Surrogate-model predictions

compound	symmetry	case	method	remark	result
m-hafnium oxide	-	Mo_Hf-Beᵢ pair	ML-predicted HSE06	shallow levels aren't counted	(2+/+) thermodynamic transition level above the valence band edge 3.74 eV
gallium nitride (GaN)	-	Cuᵢ-Fᵢ pair	estimated HSE06	shallow levels aren't counted	(+/0) thermodynamic transition level above the valence band edge 0.94 eV
4H-silicon carbide	-	Be_Si-Ti_C pair	surrogate HSE06	shallow levels aren't counted	(+/0) thermodynamic transition level above the valence band edge 0.46 eV
beta-gallium oxide	-	Nb_Ga-V_Ga pair	estimated HSE06	shallow levels aren't counted	(2+/+) thermodynamic transition level above the valence band edge 0.69 eV
monoclinic zirconia	-	Y_Zr-V_Zr pair	ML-predicted HSE06	shallow levels aren't counted	(3-/5-) thermodynamic transition level above the valence band edge 2.29 eV
aluminum nitride (AlN)	-	V_Al-Feᵢ pair	estimated HSE06	shallow levels aren't counted	(2+/+) thermodynamic transition level above the valence band edge 0.93 eV
CuAu-I ordered GaInAs₂	-	Al_In-Li_In pair, long-range-ordered alloy	ML-predicted HSE06	shallow levels aren't counted	(-/2-) thermodynamic transition level above the valence band edge 0.24 eV
C-type scandium oxide	-	S_O-Zn_Sc pair	surrogate HSE06	shallow levels aren't counted	(5+/3+) thermodynamic transition level above the valence band edge 0.39 eV
rutile SnO2	P42/mnm	Ag on Sn's site next to K on Sn's site	ML-estimated HSE06	shallow levels aren't counted	(4-/5-) thermodynamic transition level above the valence band edge 2.72 eV
zircon (ZrSiO₄)	-	N_O-Cᵢ pair	surrogate HSE06	shallow levels aren't counted	(0/-) thermodynamic transition level above the valence band edge 4.33 eV
diamond (carbon)	-	Ga_C-Sn_C pair	ML-estimated HSE06	shallow levels aren't counted	(+/0) thermodynamic transition level above the valence band edge 3.11 eV
silicon (Si)	-	Ag_Si-Bi_Si pair	surrogate HSE06	shallow levels aren't counted	(0/-) thermodynamic transition level above the valence band edge 0.74 eV
2H-molybdenum disulfide	-	C_S-Ca_Mo pair	estimated HSE06	shallow levels aren't counted	(0/-) thermodynamic transition level above the valence band edge 0.64 eV
HfZrO4	Pc	Fe on Hf's site next to Na on Zr's site, an ordered alloy	estimated HSE06	shallow levels aren't counted	(+/0) thermodynamic transition level above the valence band edge 0.67 eV
α-alumina	R3̄c	C_Al-Fe_Al pair	ML-HSE06	shallow levels aren't counted	(2-/4-) thermodynamic transition level above the valence band edge 6.31 eV
BN	F-43m	C on N's site next to Y on B's site	ML-HSE06	shallow levels aren't counted	(+/0) thermodynamic transition level above the valence band edge 1.31 eV